# Neural-network predictions (not first-principles results)

ML-hybrid DFT (HSE06) predicts that an Au interstitial in Au₂O(SeO₃)₂ (Pba2) (remark: further charges may be stable) has a transition level below conduction band (+1/0) of 0.74 eV.
ML-r2SCAN with HSE06 band edges predicts that Ni substituting for Sc in spinel ZnSc₂O₄ (remark: further charges may be stable) has a transition level below conduction band (+1/0) of 3.54 eV.